Within ML-r2SCAN, the (001) surface of Na₃Cd₂SbO₆ (P1̄) is found to have a surface energy of 0.80 J/m².
The (201̄) surface of Th(CO₃)₂ (C2/c) was studied in ML-r2SCAN, where its surface energy equals 0.51 J/m².
The (321) surface of La₅PSi₂ (I4/mcm) was studied in ML-PBEsol, where its surface energy equals 0.97 J/m².
The (103) surface of Ca₃As₂O (Cmcm) was studied in ML-r2SCAN+rVV10, where its surface energy equals 0.83 J/m².